Estimates for ideal, clean interfaces

cubic NaBr(100) with a cubic VIr3(100) overlayer was studied in ML-r2SCAN+rVV10 (remark: this method failed a lab check: work of separation), where its ideal work of separation (W_sep) equals 0.57 J/m^2. Within ML-r2SCAN+rVV10, hexagonal Hf3Al3C5(0001) with an orthorhombic Ir2Si(100) overlayer is found to have an ideal work of separation (W_sep) of 4.5 J/m^2. Within ML-r2SCAN+rVV10, triclinic HfZrO4(001) [baddeleyite (001)] with a cubic BN(100) overlayer is found to have an ideal work of separation (W_sep) of 4.05 J/m^2. cubic TiN(100) with a tetragonal NbRu(110) overlayer was studied in ML-r2SCAN+rVV10, where its ideal work of separation (W_sep) equals 3.03 J/m^2.